Estimated by a model fitted to DFT

At the surrogate r²SCAN+rVV10 level, a hexagonal Zr(101̄1)/trigonal La₂O₂Se(011̄1) stack (remark: this method failed a lab check: work of separation) shows a separation work of 1.7 J/m2. At the surrogate r²SCAN+rVV10 level, a hexagonal AuSn(0001)/hexagonal Ho(101̄1) stack shows a separation work of 3.2 J/m2. According to surrogate r²SCAN+rVV10, a cubic ScPtSb(110)/cubic InAs(100) stack has a separation work of 1.3 J/m2. According to surrogate r²SCAN+rVV10, P63/mmc TaS2(0001) on P63/mmc Mg(10-10) has a separation work of 1.5 J/m2. At the surrogate r²SCAN+rVV10 level, a trigonal Ta₂C(0001)/cubic MgPd(110) stack shows a separation work of 3.5 J/m2. At the surrogate r²SCAN+rVV10 level, a body-centered cubic Ra(110)/monoclinic AlNbO₄(001) stack (remark: this method failed a lab check: work of separation) shows a separation work of 0.8 J/m2. According to surrogate r²SCAN+rVV10, a hexagonal YSi₂(101̄1)/inverse perovskite Ti₃InN(100) stack has a separation work of 2.5 J/m2. At the surrogate r²SCAN+rVV10 level, a cubic LaNi₂(100)/orthorhombic Ca₂Sn(001) stack (remark: this method failed a lab check: work of separation) shows a separation work of 1.8 J/m2. At the surrogate r²SCAN+rVV10 level, a tetragonal CuAl₂(101)/monoclinic HfO₂(111) stack (remark: this method failed a lab check: work of separation) shows a separation work of 1.4 J/m2. At the surrogate r²SCAN+rVV10 level, a hexagonal SrPd₅(101̄0)/tetragonal Pt₂Si(101) stack shows a separation work of 3.1 J/m2. According to surrogate r²SCAN+rVV10, P6/mmm LaCu2(10-11) on F-43m GaAs(110) (remark: this method failed a lab check: work of separation) has a separation work of 1.7 J/m2. According to surrogate r²SCAN+rVV10, a tetragonal Hf₂Ge(112)/orthorhombic SrCO₃(001) stack (remark: this method failed a lab check: work of separation) has a separation work of 1.4 J/m2. At the surrogate r²SCAN+rVV10 level, an α-Th(110)/orthorhombic GeSe(100) stack (remark: this method failed a lab check: work of separation) shows a separation work of 2.5 J/m2. At the surrogate r²SCAN+rVV10 level, a cubic Ir(110)/monoclinic Pt₃Si(101̄) stack shows a separation work of 4.4 J/m2. At the surrogate r²SCAN+rVV10 level, a cubic InSb(100)/orthorhombic perovskite BaTiO₃(100) stack shows a separation work of 0.7 J/m2. According to surrogate r²SCAN+rVV10, a β-Ta₂N(0001)/yellow TlI(010) stack (remark: this method failed a lab check: work of separation) has a separation work of 1.2 J/m2.